Rough figures, taken from calculations and perturbed at random

approximate HSE06 predicts that Si substituting for Hf paired with a H_i interstitial in o-HfO2 (Pca21) has a defect-pair binding energy for Si_Hf(0) + H_i(-1) → Si_Hf–H_i(-1) of 1.45 eV.